Machine-learning estimates, not calculations

At the ML-predicted HSE06 hybrid DFT level, the Ti_Mg–C_i complex in magnesium oxide (MgO) in Fm-3m shows a binding energy (energy released on pairing) for (Ti_Mg-C_i)^{+} from Ti_Mg^{+} + C_i^{0} of 1.16 eV.
According to surrogate HSE06 hybrid DFT, the Lu_Hf–N_O complex in ordered Hf0.5Zr0.5O2 in Pc (ordered alloy) has a binding energy (energy released on pairing) for (Lu_Hf-N_O)^{4+} from Lu_Hf^{-} + N_O^{5+} of 1 eV.
At the ML-estimated HSE06 hybrid DFT level, vacancy-mediated C diffusion on the O sublattice in hafnium oxide (HfO2) in P21/c (monoclinic, charge state +2) shows a migration barrier of 2.42 eV.
At the estimated HSE06 hybrid DFT level, a vacancy of Ga next to interstitial Li in wurtzite GaN in P63mc shows a binding energy (energy released on pairing) for neutral defects of 3.62 eV.
According to ML-estimated HSE06 hybrid DFT, the As_O–C_Ga complex in β-gallium oxide in C2/m has a binding energy (energy released on pairing) for (As_O-C_Ga)^{4+} from As_O^{3+} + C_Ga^{+} of 1.41 eV.
At the estimated HSE06 hybrid DFT level, the La_Al–Na_Al complex in alpha-alumina in R-3c shows a binding energy (energy released on pairing) for (La_Al-Na_Al)^{-} from La_Al^{0} + Na_Al^{-} of 0.8 eV.
At the estimated r2SCAN meta-GGA level, Zr migration by the vacancy mechanism in C in Fd-3m (diamond-cubic, on C's site, paired with a vacancy of C, charge +2) shows a migration barrier of 9.29 eV.
At the ML-HSE06 hybrid DFT level, Zr on Si's site next to interstitial Mn in 4H-SiC in P63mc shows a binding energy (energy released on pairing) for (Zr_Si-Mn_i)^{0} from Zr_Si^{0} + Mn_i^{0} of 0.74 eV.
According to ML-predicted r2SCAN meta-GGA, As_i diffusion in zirconium silicate (ZrSiO4) in I41/amd (zircon-type, charge state -1) has a migration barrier of 0.63 eV.
At the ML-predicted HSE06 hybrid DFT level, the Au_Si–Ti_Si complex in c-silicon (remark: shallow levels aren't counted) shows an acceptor level (-/0) above Ev of 0.62 eV.
At the surrogate HSE06 hybrid DFT level, the Mo_Al–Si_Al complex in zinc-blende aluminum arsenide (remark: shallow levels aren't counted) shows a double donor level (+/2+) above Ev of 0.86 eV.
According to ML-predicted HSE06 hybrid DFT, the Cu_i–H_i complex in diamond-cubic germanium in Fd-3m has a binding energy (energy released on pairing) for neutral defects of 1.52 eV.
According to ML-HSE06 hybrid DFT, the As_Ge–K_Ge complex in rutile germanium dioxide (remark: shallow levels aren't counted) has a donor level (0/+) above Ev of 0.65 eV.
According to ML-predicted HSE06 hybrid DFT, the Li_In–Mn_In complex in CuAu-I ordered In0.5Ga0.5As in P-4m2 (ordered alloy) (remark: shallow levels aren't counted) has an acceptor level (-/0) below Ec of 0.54 eV.
At the ML-predicted r2SCAN meta-GGA level, vanadium migration by the interstitial mechanism in MoS2 in P63/mmc (bulk 2H, charge 0) shows a migration barrier of 1.27 eV.
At the estimated HSE06 hybrid DFT level, C on Sn's site next to Zn on Sn's site in rutile SnO2 in P42/mnm (remark: shallow levels aren't counted) shows an acceptor level (-/0) below Ec of 1.61 eV.
At the surrogate HSE06 hybrid DFT level, Re_i diffusion in disilicon dinitride oxide (Si2N2O) in Cmc21 (orthorhombic, charge state +2) shows a migration barrier of 0.89 eV.
According to ML-estimated HSE06 hybrid DFT, O on N's site next to interstitial O in wurtzite AlN in P63mc (remark: shallow levels aren't counted) has a transition level (-/+) above Ev of 2.04 eV.
At the surrogate HSE06 hybrid DFT level, the Ge_Ga–V_As complex in ZB gallium arsenide (remark: shallow levels aren't counted) shows an acceptor level (-/0) above Ev of 1.12 eV.
According to ML-predicted r2SCAN meta-GGA, vacancy-mediated Na diffusion on the Be sublattice in beryllium oxide (BeO) in P63mc (wurtzite, charge state -3) has a migration barrier of 2.26 eV.
According to estimated HSE06 hybrid DFT, the As_Ga–Zn_Ga complex in IGZO (InGaZnO4) in P2/m (ordered alloy) has a binding energy (energy released on pairing) for (As_Ga-Zn_Ga)^{+} from As_Ga^{2+} + Zn_Ga^{-} of 0.88 eV.
According to estimated HSE06 hybrid DFT, the Si_Zr–W_Zr complex in m-zirconia has a binding energy (energy released on pairing) for (Si_Zr-W_Zr)^{2-} from Si_Zr^{-} + W_Zr^{-} of 0.1 eV.
According to ML-estimated HSE06 hybrid DFT, the Al_Zn–As_Zn complex in wurtzite zinc oxide in P63mc (remark: shallow levels aren't counted) has a transition level (3+/4+) above Ev of 0.77 eV.
According to ML-predicted HSE06 hybrid DFT, the Hf_Sr–La_Sr complex in antiferrodistortive strontium titanate (remark: shallow levels aren't counted) has a double donor level (+/2+) above Ev of 3.31 eV.
According to ML-estimated r2SCAN meta-GGA, B_i diffusion in cadmium telluride (CdTe) in F-43m (zinc-blende, charge state 0) has a migration barrier of 0.76 eV.
At the ML-r2SCAN meta-GGA level, vacancy-mediated Ag diffusion on the Zr sublattice in zirconium nitride (ZrN) in Fm-3m (rock-salt) shows a migration barrier of 3.38 eV.
At the estimated HSE06 hybrid DFT level, Mg on Si's site next to a vacancy of Ge in zinc-blende SiGe in F-43m (an ordered alloy) shows a binding energy (energy released on pairing) for (Mg_Si-V_Ge)^{-} from Mg_Si^{-} + V_Ge^{0} of 1.71 eV.
At the ML-estimated r2SCAN meta-GGA level, Lu migration by the vacancy mechanism in Au in Fm-3m (fcc, on Au's site, paired with a vacancy of Au) shows a migration barrier of 1.19 eV.
According to ML-predicted HSE06 hybrid DFT, Ag_i diffusion in lanthanum oxide (La2O3) in P-3m1 (hexagonal, charge state +2) has a migration barrier of 1.01 eV.
At the ML-estimated HSE06 hybrid DFT level, the Re_La–Cr_i complex in rhombohedral lanthanum aluminate shows a binding energy (energy released on pairing) for (Re_La-Cr_i)^{3+} from Re_La^{+} + Cr_i^{2+} of 0.87 eV.
According to surrogate HSE06 hybrid DFT, the Sn_Si–Cr_i complex in quartz (silica) in P3221 (remark: shallow levels aren't counted) has a double acceptor level (2-/-) above Ev of 7.48 eV.
According to ML-r2SCAN meta-GGA, Sb migration by the interstitial mechanism in Sc2O3 in Ia-3 (bixbyite, charge +5) has a migration barrier of 2.5 eV.